Properties predicted by machine learning for real and hypothetical materials (not simulated directly).

ML-HSE06 with spin–orbit coupling run on GaPSb (Sb fraction 0.625)/GaAsSb (Sb fraction 0.375) heterojunction, pseudomorphic on In0.25Al0.75As(001) (remark: this method failed a lab check) finished: conduction band offset ΔEc (positive if lower in GaP0.375Sb0.625) = -0.33 eV